Estimated by a model fitted to DFT

Within ML-HSE06, Nb on Zr's site next to interstitial Cr in monoclinic ZrO2 (space group P21/c) is found to have a binding energy (positive if they attract) (Nb_Zr(0) + Cr_i(0) → Nb_Zr–Cr_i(0)) of 0.51 eV.
Al_N with a neighbouring V_N in WC-type TaN was studied in ML-estimated r2SCAN, where its activation energy for migration equals 4.93 eV.
Within surrogate DFT-HSE06, interstitial O next to interstitial vanadium (V, which isn't a vacancy) in diamond cubic Si (space group Fd-3m) (remark: shallow levels aren't counted) is found to have a transition level above valence band (+2/+1) of 0.22 eV.
Within ML-predicted HSE06, the V_O-Be_i pair in HfSiO4 (space group I41/amd) (remark: shallow levels aren't counted) is found to have a +4/+2 charge-state transition energy above the VBM of 2 eV.
A complex of a Fe_Mo substitution and a C interstitial in 2H-MoS2 (space group P63/mmc) was studied in surrogate HSE06, where its binding energy (attraction positive) for Fe_Mo(0) + C_i(0) → Fe_Mo–C_i(0) equals 0.41 eV.
The Be interstitial with charge +2 in LiTaO3 (rhombohedral) was studied in ML-predicted r2SCAN, where its long-range migration barrier equals 1.05 eV.
A substitutional vanadium impurity adjacent to a substitutional P impurity in cubic diamond (C) was studied in estimated DFT-HSE06, where its binding energy (positive if they attract) (P_C(+1) + vanadium_C(+1) → P_C–vanadium_C(+2)) equals -2 eV.
The nearest-neighbour configuration of Te occupying one Ge site and Na occupying one Ge site in diamond-cubic Ge (space group Fd-3m) was studied in ML-estimated HSE06 (remark: shallow levels aren't counted), where its location of ε(+1/0) above the valence band edge equals 0.16 eV.